{"formula": "Si(111) contacted by VPd3", "xc": "ML-r2SCAN with HSE06 band edges", "remark": "this method failed a lab check", "barrier height ΦBn [eV]": 0.64}
{"formula": "CuSeO3", "sg": "P21/c", "case": "Cu and Se on each other's sites, charge: 0", "xc": "ML-DFT (r2SCAN)", "E_f (close antisite pair) [eV]": 2.82}
{"formula": "P2MoO8", "sg": "P1", "xc": "ML-DFT (r2SCAN)", "electronic contribution to the dielectric constant": 3.61}
{"formula": "Pd host with Pb solute at T = 650 K", "xc": "ML-DFT (r2SCAN)", "ΔG_seg at grain boundaries [eV]": -0.33}
{"formula": "Nb8C", "sg": "P-3m1", "case": "Nb migration by the vacancy mechanism, path: the easiest", "xc": "ML-r2SCAN on a learned potential's paths", "migration energy barrier [eV]": 0.83}
{"formula": "amorphous 77Al2O3–15.9BaO–7.1SiO2 (mol%)", "xc": "ML-r2SCAN+rVV10", "remark": "a learned potential made the glass", "ρ [g/cc]": 3.37}
{"formula": "ZnO2H2(001) on top of PmPo(100)", "xc": "ML-r2SCAN+rVV10", "remark": "this method failed a lab check", "interfacial work of separation [J m⁻²]": 1.32}
{"formula": "amorphous 57.7SiO2–28.2Lu2O3–14.1ZrO2 (mol%)", "xc": "ML-DFT (r2SCAN)", "remark": "a learned potential made the glass", "low-frequency dielectric constant": 10.1}
{"formula": "strontium iron indium oxide (Sr3FeInO6)", "sg": "R-3c, #167", "xc": "ML-hybrid DFT (HSE06)", "predicted band-gap energy [eV]": 3.62}
{"formula": "strontium calcium palladium fluoride (SrCa3Pd4F16)", "sg": "I4/mcm, #140", "xc": "ML-DFT (r2SCAN)", "E_form [eV/atom]": -2.82}
{"formula": "R-3 ZnPdF6(01-12) on F-43m BN(100)", "xc": "ML-r2SCAN+rVV10", "remark": "this method failed a lab check", "interfacial work of separation [J m⁻²]": 3.15}
{"formula": "P15H15BrN4", "sg": "R-3c, #167", "xc": "ML-r2SCAN+rVV10", "CBM effective mass [m_0]": 4.4}
{"formula": "bilayer of AgTlP2S6", "xc": "ML-r2SCAN+rVV10", "remark": "this method failed a lab check", "work of adhesion [J m⁻²]": 0.255}
{"formula": "monolayer InSe on Pt3Sn(111)", "xc": "ML-r2SCAN+rVV10 with HSE06 band edges", "remark": "this method failed a lab check", "barrier height ΦBn [eV]": 0.63}
{"formula": "Cr4Si3", "sg": "I4/mmm", "xc": "ML-DFT (r2SCAN)", "E_form [eV/atom]": -0.11}
{"formula": "amorphous 34.2Bi2O3–65.8SiO2 (mol%)", "xc": "ML-DFT (r2SCAN)", "remark": "a learned potential made the glass", "low-frequency dielectric constant": 13.7}